Formula & Space group & Method & C66 [GPa] \\
\hline
Ba2InGaN & P21/m & ML-r2SCAN+rVV10 & 15.7 \\
Ba$_2$PdScSe$_5$ & Cmc2$_1$ & ML-r2SCAN+rVV10 & 24.4 \\
NbAu$_9$Sn$_2$ & P4/mmm & ML-DFT (r2SCAN) & 22.3 \\
ZnBi$_2$RuO$_7$ & Cmcm & ML-DFT (r2SCAN) & 43.8 \\
Zr$_{11}$Ni$_4$Zn$_9$ & Cmmm & ML-DFT (r2SCAN) & 60.1 \\
H$_{34}$C$_{24}$S$_7$N$_2$O$_7$ & I4$_1$/a & ML-r2SCAN+rVV10 & 8.8 \\
Hf4ZnCoSi2Ir2 & Pnma & ML-DFT (r2SCAN) & 115.5 \\
Ba$_2$PtBi$_2$ & C2/m & ML-r2SCAN+rVV10 & 19.5 \\
Pt$_4$CuZn$_3$ & I4/mmm & ML-DFT (r2SCAN) & 93.3 \\
Ti$_3$NbC$_4$ & Cmmm & ML-DFT (r2SCAN) & 202.5 \\
Mg$_4$Si$_2$SeO$_6$ & P-1 & ML-DFT (r2SCAN) & 55.6 \\
FeAu2Zn3 & Cmmm & ML-DFT (r2SCAN) & 32.8 \\
CaPd$_6$Cu & P4/mmm & ML-DFT (r2SCAN) & 49.4 \\
Hf$_4$Ti$_9$Fe$_3$Ru$_8$ & Pnnm & ML-DFT (r2SCAN) & 89.6 \\
NbHf & Pmm2 & ML-DFT (r2SCAN) & 39.5 \\
La12In6Ag3Ru3Pt4 & P-1 & ML-DFT (r2SCAN) & 26.8 \\
Al$_2$SiB$_2$O$_8$ & Pbcn & ML-DFT (r2SCAN) & 127.5 \\
Ce$_2$PdSe$_2$S$_4$ & C2/m & ML-r2SCAN+rVV10 & 17.2 \\
Ti$_5$MnRh$_6$ & P2/m & ML-DFT (r2SCAN) & 72.3 \\
Mg$_4$TiTl$_4$Sn$_3$O$_{18}$ & Pc & ML-DFT (r2SCAN) & 63.7 \\
Ca$_2$MgRh$_4$Sn$_3$ & P-4m2 & ML-DFT (r2SCAN) & 39.9 \\
AlMo$_3$O$_8$ & P-1 & ML-r2SCAN+U & 118.2 \\
La$_3$Sc$_2$Si$_2$N$_3$ & Immm & ML-DFT (r2SCAN) & 72.4 \\
Li$_5$MnAl$_7$Te$_7$Ir$_7$O$_{46}$ & P4$_2$nm & ML-r2SCAN+U & 120.5 \\